ML estimates:

* cubic NaF(100) deposited on rhombohedral ScCl3(0001): ML-r2SCAN+rVV10 with HSE06 band edges barrier height for electrons going from ScCl3 to NaF 4.22 eV
* orthorhombic NaAlF4(010) deposited on hexagonal MoTe2(0001): ML-r2SCAN+rVV10 with HSE06 band edges barrier height for electrons going from MoTe2 to NaAlF4 3.48 eV
* Pm-3m PbTiO3(110) on F-43m ZnS(110): ML-r2SCAN+rVV10 with HSE06 band edges barrier height for electrons going from ZnS to PbTiO3 -1.73 eV
* orthorhombic MoO3(100) deposited on tetragonal SnO2(100): ML-r2SCAN+rVV10 with HSE06 band edges barrier height for electrons going from SnO2 to MoO3 -0.31 eV
* rhombohedral Al2O3(01-12) deposited on cubic KZnF3(110): ML-r2SCAN+rVV10 with HSE06 band edges barrier height for electrons going from KZnF3 to Al2O3 2.91 eV
* brownmillerite Ba2In2O5(100) deposited on palmierite-type Ba3V2O8(0001): ML-r2SCAN+rVV10 with HSE06 band edges barrier height for electrons going from Ba3V2O8 to Ba2In2O5 -0.93 eV
* cubic YNiBi(110) deposited on fluorite ThO2(110): ML-r2SCAN+rVV10 with HSE06 band edges barrier height for electrons going from ThO2 to YNiBi -1.39 eV
* B1 NaI(110) deposited on cubic Si(111): ML-r2SCAN+rVV10 with HSE06 band edges barrier height for electrons going from Si to NaI 0.85 eV
* Pna21 ZnSiN2(010) on C2/m Al2O3(100), fit 2: ML-r2SCAN+rVV10 with HSE06 band edges barrier height for electrons going from Al2O3 to ZnSiN2 -0.65 eV
* cubic LaP(100) deposited on trigonal La2O3(0001): ML-r2SCAN+rVV10 with HSE06 band edges barrier height for electrons going from La2O3 to LaP -2.24 eV
* orthorhombic CaSO4(010) deposited on cubic GaAs(110): ML-r2SCAN+rVV10 with HSE06 band edges barrier height for electrons going from GaAs to CaSO4 3.18 eV
* orthorhombic Ag2BaSnSe4(001) deposited on rhombohedral Bi2Se3(0001): ML-r2SCAN+rVV10 with HSE06 band edges barrier height for electrons going from Bi2Se3 to Ag2BaSnSe4 1.50 eV